Crystal, Symmetry, System, Method, Remark, Result
Lu2Co(SO4)2(TeO3)2, P-1, -, ML-r²SCAN+U, -, hole effective mass mp* 14.0 m0
La3YMg, C2/m, -, ML-DFT-r2SCAN, -, formation enthalpy -0.02 eV per atom
tetragonal CuAl2(110) on tetragonal AlGaAs2(100) [zincblende (110)], -, -, ML-r²SCAN+rVV10, this method failed a lab check, interface separation energy 1.28 J m⁻²
ErRuGe5, C2/m, -, ML-DFT-r2SCAN, -, formation enthalpy -0.34 eV per atom
"a-SiO2/(Lu,Pa)Ox/a-HfO2 (Lu:Pa = 50:50 in the interlayer)", -, -, ML-DFT-r2SCAN, a learned potential made the glass; this method failed a lab check; the HfO2 is largely crystalline, ΔVth -0.093 V
BeReON2H, Pm, -, ML-DFT-HSE06, -, estimated energy gap 1.09 eV
InP3 contact on AlAs(001), -, -, ML-r²SCAN with HSE06 band edges, this method failed a lab check, Ec − EF at the interface 0.85 eV
monoclinic Ni3Sn4(001)/tetragonal Sr2TiO4(001) contact, -, -, ML-r²SCAN+rVV10 with HSE06 band edges, this method failed a lab check, Ec − EF at the interface 0.35 eV
Mg3Zn28Ga4Cu21Ru8, Pm, -, ML-DFT-PBEsol, -, formation enthalpy -0.12 eV per atom
BaCoTe3(111) surface, P4mm, -, ML-RPBE, -, DFT-RPBE adsorption energy E_ads of H 0.17 eV
Li2CaSiO4, I-42m, -, ML-r²SCAN+rVV10, without LO-TO splitting, highest Γ-point phonon frequency 887 cm-1
hexagonal Pd2Si(0001)/orthorhombic Ag2BaSnS4(001) contact, -, -, ML-r²SCAN+rVV10 with HSE06 band edges, this method failed a lab check, Ec − EF at the interface 0.83 eV
Ba2HgTe3, Pnma, (210) surface, ML-r²SCAN+rVV10, -, surface energy γ 0.44 J m⁻²
cubic NbIr3(111) on monoclinic Te2O5(001), -, -, ML-r²SCAN+rVV10, this method failed a lab check, interface separation energy 2.14 J m⁻²
Na2TeO4, Pbcn, -, ML-r²SCAN+rVV10, -, compression modulus 71 GPa
Mo alloyed with Sc (T = 650 K), -, -, ML-DFT-r2SCAN, -, grain-boundary segregation free energy ΔG_seg -0.51 eV
CoSnTeO6, P-31c, at 300 kelvin, ML-r²SCAN+U, -, isotopically pure lattice thermal conductivity 9.3 W/(m·K)
film of Hf3Sn on ZrO2, -, -, ML-DFT-r2SCAN, a learned potential made the glass, W_sep (unrelaxed) 3.20 J m⁻²
C7H5AgN4(100) surface, P2_1/c, from the bulk band edges, ML-DFT-HSE06, -, ionization potential (IP) 5.93 eV
non-crystalline (Si0.79Te0.21)O2, -, -, ML-DFT-r2SCAN, a learned potential made the glass, dielectric constant κ (static) 5.61
Mg3WO6, R-3, substitutional molybdenum on the oxygen site (MoO), ML-DFT-HSE06, further charges may be stable, (+1/0) charge transition level above the VBM 4.04 eV
BeZnHgO3, R3, -, ML-DFT-r2SCAN, -, estimated energy gap 0.83 eV
Sr5Ca2Zn, Pbam, -, ML-DFT-r2SCAN, -, plasma frequency 2.01 eV
Fe7Ge2IrOs5, P4/mmm, -, ML-DFT-r2SCAN, -, compression modulus 242 GPa
rhombohedral Zr3O(0001) on rhombohedral Ba3As2O8(0001), -, -, ML-r²SCAN+rVV10, this method failed a lab check, interface separation energy 1.14 J m⁻²
Ir contact on CdS(000-1), -, -, ML-r²SCAN with HSE06 band edges, this method failed a lab check, Ec − EF at the interface 0.33 eV
Ra3NbO6, I4/m, -, ML-DFT-r2SCAN, -, estimated energy gap 0.00 eV
Sm(SeO3)Cl, Pnma, chlorine-site vacancy (VCl), ML-r²SCAN with HSE06 band edges, further charges may be stable; 4f levels left out, (0/-1) charge transition level above the VBM 4.71 eV
Nb3O5, Pmn21, -, ML-DFT-r2SCAN, -, formation enthalpy -2.63 eV per atom
K(110) on YF3(001) (β-YF3 structure), -, -, ML-r²SCAN+rVV10 with HSE06 band edges, -, Ec − EF at the interface 2.32 eV
Zr in Ru at 850 K, -, -, ML-DFT-r2SCAN, -, grain-boundary segregation free energy ΔG_seg -0.61 eV
FeTeCl, Pnnm, substitutional tungsten on the iron site (WFe), ML-r²SCAN+rVV10 with HSE06 band edges, further charges may be stable, (+1/0) charge transition level above the VBM 0.91 eV